ML estimates for possibly hypothetical materials (not first-principles results):

When an I4 Sn1(011) slab in No. 13 (from the bulk band edges) is calculated with ML-r2SCAN+rVV10, the valence band maximum below the vacuum level is 6.51 eV.
We ran ML-HSE06 on a Te1 Zn1(110) slab (from the bulk band edges) and found that its valence band maximum below the vacuum level is 5.63 eV.
We ran ML-HSE06 on the (100) surface of KSbS2 in P21/c (from the bulk band edges) and found that its valence band maximum below the vacuum level is 5.32 eV.
When an O7 Sc4 Zn1(110) slab in No. 63 (from the bulk band edges) is calculated with ML-r2SCAN+U, the valence band maximum below the vacuum level is 5.89 eV.
We ran ML-r2SCAN+U on a Ca2 Mn1 Mo1 O6(100) slab in No. 87 (from the bulk band edges) and found that its valence band maximum below the vacuum level is 4.93 eV.
We ran ML-HSE06 on an Ag1 Al5 Se8(100) slab in No. 5 (from the bulk band edges) and found that its valence band maximum below the vacuum level is 6.15 eV.
We ran ML-HSE06 on the (10-10) surface of AcF3 in P-3c1 (from the bulk band edges) and found that its valence band maximum below the vacuum level is 9.25 eV.
When a Mg1 Te1(10-10) slab in No. 186 (from the bulk band edges) is calculated with ML-HSE06, the valence band maximum below the vacuum level is 6.49 eV.